Estimated by a model fitted to DFT

β-Si3N4, hafnium substituting for silicon paired with a Cr_i interstitial by estimated HSE06 => binding energy (positive if they attract) (Hf_Si(0) + Cr_i(0) → Hf_Si–Cr_i(0)) 0.84 eV
bulk hexagonal BN, nearest-neighbor pair of tungsten at a boron site and an I_N substitution by estimated HSE06 (remark: shallow levels aren't counted) => ε(+4/+3) above the valence band maximum 0.74 eV
litharge-type SnO, 1NN complex of Sc substituting for Sn with a single Na atom replacing Sn by estimated HSE06 (remark: shallow levels aren't counted) => 0/-2 level, VBM-referenced 0.54 eV
3C-SiC, Ge_Si-Na_Si pair by surrogate HSE06 => binding energy (positive if they attract) (Ge_Si(0) + Na_Si(-2) → Ge_Si–Na_Si(-2)) -0.1 eV
wurtzite AlN, B_int carrying total charge +1 by ML-estimated r2SCAN => migration enthalpy 1.24 eV
α-Al2O3, Fe on Al's site next to interstitial O by ML-estimated HSE06 => pair binding energy for a Fermi level at the conduction band's bottom -0.55 eV
wurtzite GaN, interstitial H atom, q = -1 by ML-r2SCAN => migration barrier 1.57 eV
β-Ga2O3, Lu on Ga's site next to Ti on Ga's site by estimated HSE06 => binding energy with the Fermi level at the host's own trapped hole's level 0.11 eV
polar orthorhombic HfO2, first-neighbour pair formed by W at a site normally held by Hf and Te substituting for O by ML-estimated HSE06 => binding energy in the neutral charge state 0.93 eV
Hf0.5Zr0.5O2 in hafnia's polar orthorhombic form, with Hf and Zr in alternate (001) planes, 1NN complex of Si at a site normally held by Hf with I at a site normally held by O by ML-predicted HSE06 => complex binding energy for total charge +3 2.15 eV
crystalline InGaZnO4, with Ga and Zn ordered in rows, Li at an interstitial site immediately neighbouring Al substituting for Zn by surrogate HSE06 => binding energy (positive if they attract) (Fermi level at mid-gap) -0.42 eV
hexagonal GeO2, nearest-neighbor pair of a N atom at an interstitial site and Ta at a Ge site by ML-HSE06 => energy gain upon Ta_Ge(+1) + N_i(0) → Ta_Ge–N_i(+1) 0.57 eV
baddeleyite (ZrO2), Mn atom occupying a Zr site paired with substitutional Sc on the Zr sublattice by ML-predicted HSE06 => energy gain upon Mn_Zr(+1) + Sc_Zr(0) → Mn_Zr–Sc_Zr(+1) 0.51 eV
diamond, single Si atom replacing C and Mn at an interstitial site on neighbouring sites by ML-HSE06 => equilibrium binding energy at mid-gap 0.47 eV
bixbyite In2O3, Al occupying one In site as a nearest neighbour of a single Cr interstitial by ML-HSE06 (remark: shallow levels aren't counted) => transition level above valence band (+2/+1) 2.21 eV
zinc-blende GaSb, Na on Ga's site next to interstitial Cl by ML-HSE06 => complex binding energy with E_F at the conduction band's bottom 0.15 eV
zinc-blende ZnS, Na on Zn's site next to P on S's site by surrogate HSE06 (remark: shallow levels aren't counted) => E(0/-1) − E_VBM 1.14 eV
germanium, complex of substitutional gallium on the germanium sublattice and zinc replacing a germanium atom by estimated HSE06 (remark: shallow levels aren't counted) => transition level above valence band (-1/-2) 0.27 eV
zinc-blende CdTe, Ta_int(+2) by ML-estimated r2SCAN => migration barrier 1.24 eV
rock-salt MgO, nearest-neighbour configuration of interstitial Be and interstitial Be by estimated HSE06 (remark: shallow levels aren't counted) => transition level above valence band (+4/+2) 4.03 eV
zinc-blende ZnTe, Ga_Zn-Sr_Zn complex by ML-HSE06 => neutral-state association energy 0.12 eV
hexagonal La2O3, titanium on the lanthanum site next to interstitial oxygen by ML-predicted HSE06 => binding energy for all-neutral constituents 1.65 eV
Sc2O3, Ag_int(0), bixbyite by ML-estimated r2SCAN => hopping barrier for long-range diffusion 1.23 eV
α-quartz SiO2, Te_O-Y_Si complex by estimated HSE06 => binding energy for Te_O(+2) + Y_Si(+2) → Te_O–Y_Si(+4) 4.49 eV
zircon, ZrSiO4, vacancy left by a missing Zr atom next to the Se-on-O substitution by surrogate HSE06 (remark: shallow levels aren't counted) => ε(+1/0) − E_V 1.71 eV
silicon, Cl atom at an interstitial site carrying total charge -1 by surrogate r2SCAN => migration energy 1.16 eV
wurtzite BeO, Fe_i [+1] by ML-predicted r2SCAN => diffusion barrier 0.98 eV
zinc-blende InP, substitutional Na on the In site in the first coordination shell of a single K interstitial by ML-predicted HSE06 => charge-conserving binding energy for Na_In(-1) + K_i(+1) → Na_In–K_i(0) 0.62 eV
2H-MoS2 in P63/mmc, Cu on Mo's site next to Y on Mo's site by ML-HSE06 (remark: shallow levels aren't counted) => 0/-1 thermodynamic level (from VBM) 0.09 eV
zinc-blende GaAs, Cu at an interstitial site and one Si atom in place of a host Ga atom on neighbouring sites by ML-predicted HSE06 (remark: shallow levels aren't counted) => transition level above valence band (+2/0) 0.88 eV